Estimates, from a fitted model

# ML-estimated linear coefficient of thermal expansion [10⁻⁶/K]; ML-estimated modulus of rigidity [GPa]
CrGe2 is 17.8 85
Au0.03Li1.96Te is 26.0 18.4
Ca2NO4OH is 18.7 23.1
scandium thiophosphate is 12.7 16.1
Pb0.9Cd0.1Te is 20.6 22.6
Li6CdS4 is 20.6 26.6
Fe(PS2)2 is 13.7 19.0
Sr0.92Ca0.08CO3 is 23.0 30.8